Estimated by a model fitted to DFT

1. β-WP2(021)/hexagonal MgTe(10-10) junction: ML-estimated r2SCAN+rVV10 (remark: this method failed a lab check: work of separation) work of separation 0.81 J m-2
2. trigonal IrGe4(0001)/hexagonal Zr(10-10) junction: ML-estimated r2SCAN+rVV10 work of separation 4 J m-2
3. hexagonal Ti2InN(10-10)/B2 HoRh(100) junction: ML-estimated r2SCAN+rVV10 work of separation 2.86 J m-2
4. ε-GaSe(0001)/zircon-type ZrSiO4(100) junction: ML-estimated r2SCAN+rVV10 work of separation 0.28 J m-2
5. NaCl-type NdTe(100)/B2 YAg(111) junction: ML-estimated r2SCAN+rVV10 work of separation 1.33 J m-2
6. cubic AuZn(100)/tetragonal BAsO4(100) junction: ML-estimated r2SCAN+rVV10 (remark: this method failed a lab check: work of separation) work of separation 0.68 J m-2
7. tetragonal Hf3Te2(001)/TaN(10-11) [P-6m2] junction: ML-estimated r2SCAN+rVV10 work of separation 1.67 J m-2
8. cubic ScS(100)/pyrochlore Bi2Ru2O7(100) junction: ML-estimated r2SCAN+rVV10 work of separation 2.41 J m-2
9. cubic FeCo(110)/perovskite YScO3(100) junction: ML-estimated r2SCAN+rVV10 (remark: this method failed a lab check: work of separation) work of separation 1.61 J m-2
10. hexagonal Ti(10-10)/orthorhombic YGe3(010) junction: ML-estimated r2SCAN+rVV10 work of separation 4.18 J m-2
11. α-W(110)/orthorhombic MgGeN2(010) junction: ML-estimated r2SCAN+rVV10 (remark: this method failed a lab check: work of separation) work of separation 2.85 J m-2
12. P63/mmc Nb2GaC(0001) on I222 Ag2BaSnS4(010): ML-estimated r2SCAN+rVV10 (remark: this method failed a lab check: work of separation) work of separation 2.94 J m-2
13. hexagonal Hf3Al3C5(0001)/hexagonal Ti(0001) junction: ML-estimated r2SCAN+rVV10 work of separation 3.4 J m-2
14. fcc Pt(100)/SnSe(111) [Cmcm] junction: ML-estimated r2SCAN+rVV10 (remark: this method failed a lab check: work of separation) work of separation 2.29 J m-2
15. hexagonal Zr(0001)/zircon-type HfSiO4(101) junction: ML-estimated r2SCAN+rVV10 (remark: this method failed a lab check: work of separation) work of separation 2.02 J m-2
16. P63/mmc WSe2(0001) on P2/c InNbO4(010): ML-estimated r2SCAN+rVV10 work of separation 0.37 J m-2